Q: What does ML-r2SCAN+rVV10 give for P21/c Ba2Bi2O5(100) on P21/m V2O5(001) (remark: this method failed a lab check)?
A: The work of separation is 0.50 J/m2.

Task: estimate the ML-r2SCAN+rVV10 result for Fm-3m Al(100) on Fm-3m Cs2SnCl6(100) (remark: this method failed a lab check).
Answer: work of separation 0.12 J/m2

Task: estimate the ML-r2SCAN+rVV10 result for tetragonal copper gallium sulfide (110)/cubic tantalum nitride (100), fit 2 (remark: this method failed a lab check).
Answer: work of separation 1.32 J/m2

Q: What does ML-r2SCAN+rVV10 give for rhombohedral nickel carbide (10-14)/Mn5Si3-type pentatitanium trisilicide (10-10) (remark: this method failed a lab check)?
A: The work of separation is 5.11 J/m2.